These calculated values have been blurred a little, so none is exact

Compound  Symmetry  System  Functional  Result
alpha-quartz SiO2  P3221  nearest-neighbor pair of a N atom occupying an O site and Ga replacing a Si atom  approximate HSE06  binding energy associated with Ga_Si(0) + N_O(+1) → Ga_Si–N_O(+1) 1.94 eV
ZnSe  -  H(i), q = +1, zinc-blende  approximate r2SCAN  migration barrier (in all three dimensions) 0.72 eV